Estimates, from a fitted model

# ML-estimated thermal conductivity [W/(m K)]; ML-estimated volume per atom [Å³]; ML-estimated formation enthalpy [eV/atom]; ML-estimated Debye temperature [kelvins]
Hf0.92Y0.08O1.926 | 3.8 11.56 -3.88 460
ZrBi2 | 12 26.2 -0.46 210
CuCo1.1Sn0.9S4 (No. 227) | 2.0 18.10 -0.53 330
Zr1.12Sb0.81P0.09Ir0.98 | 6.1 19.80 -1.02 290
Ge0.3Mg2Si0.7 | 4.0 21.4 -0.28 540
TlAsO2 | 1.6 18.57 -1.16 180
Na2Fe3Se4O12 | 2.5 13.70 -1.34 330
Li24P3N13 | 4.7 8.92 -0.77 780
Ag2Te3Sn | 0.57 32.1 -0.15 140
CuSc1.7Sn0.3S4 | 2.0 19.77 -1.51 330
Nd4Ge3S9Cl2 | 0.9 23.4 -1.61 260
Ba0.03Sr0.97TiO3 | 8 11.93 -3.47 510
Cu3SnP7 | 3.3 17.91 -0.16 390
Na8SiS6 | 1.5 22.0 -1.29 320
CsLu5InGaS11 | 1.2 24.1 -1.85 240
Ca2.88Fe0.0882In0.0018Mn0.03Al2Si3O12 (No. 230) | 6.8 10.39 -3.40 810
Tl8SiSe6 | 0.35 29.4 -0.40 110
BaMgGa2SiSe7 | 0.61 26.2 -1.17 220
CsNi2I5 | 0.77 35.2 -0.65 110
SmPdAs | 2.3 20.2 -1.26 260
MgH1.85Na0.15O2 | 10 8.53 -1.95 580
La0.005Sr1.995Ta2O7 | 1.7 13.82 -3.31 400
Ca5Ga2Sb6 | 1.4 28.9 -0.85 240
Fe3CoNi6S14 | 4.2 15.45 -0.50 370